K2Li2SiSn3 (space group P-4) / ML-r²SCAN+rVV10 / estimated band gap: 0.90 eV
yttrium gallium sulfide Y7GaS12 (space group Pnma) / ML-HSE06 / estimated band gap: 2.19 eV
melt-quenched amorphous Al23.2Si12.2Mg2.7O61.9 / ML-r2SCAN (remark: a learned potential made the glass) / static dielectric constant: 6.95
K4BeBiSb (space group R3m), (0001) surface / ML-r²SCAN+rVV10 / surface energy: 0.20 J/m²
film of tetragonal CoSn2(101) on tetragonal NbTe4(110) / ML-r²SCAN+rVV10 (remark: this method failed a lab check) / work of separation: 0.70 J/m²
copper antimonide Cu5Sb2 (space group R-3m) / ML-r2SCAN / resistivity at 300 K: 14.5 μΩ cm
junction between K0.5Ag0.5TaO3 and BaHf0.5Ti0.5O3, coherently strained to (001)-oriented K0.5Ag0.5TaO3 / an ML model of a dielectric-dependent hybrid + SOC (remark: this method failed a lab check) / electron barrier from the first layer into the second: 0.48 eV
cesium lithium erbium fluoride Cs2LiErF6 (space group Fm-3m) / ML-HSE06 / electronic permittivity: 2.26
C dissolved in Co (hcp) at 450 K / ML-r2SCAN / free energy of segregation to grain boundaries: -0.57 eV
sodium rhodium antimonide NaRh6Sb4 (space group P-6m2) / ML-r²SCAN+rVV10 / plasma frequency: 2.88 eV
InCs2Te2I (space group I-4m2) / ML-HSE06 / estimated band gap: 2.13 eV
CH5N5O (space group Fdd2), neutral vacant O site, O-rich / ML-r2SCAN / formation energy: 2.85 eV
rubidium potassium beryllium arsenide Rb2K2BeAs2 (space group R-3m), Rb(i) migration, ion charge: 3, path: the easiest / ML-r²SCAN on a learned potential's paths / migration barrier: 0.21 eV
Hg2Cd6ZnMg6S15 (001) surface (space group I-4m2) / ML-r²SCAN+rVV10 / surface energy: 0.63 J/m²
Ho2Al3Si16Mo3Ir2 (space group P3m1) / ML-r2SCAN / bulk modulus: 150 GPa
Hf0.7Nb0.3O1.84N0.2–InP interface / ML-r²SCAN with hybrid band edges (remark: a learned potential made the glass; this method failed a lab check) / electron barrier: 1.65 eV